Machine-learning estimates, not calculations

According to estimated r2SCAN+rVV10, a film of BN(0001) (P6$_{3}$/mmc) on LaOF(001) (P4/nmm) has an ideal work of separation (W$_{sep}$) of 0.27 J/m2.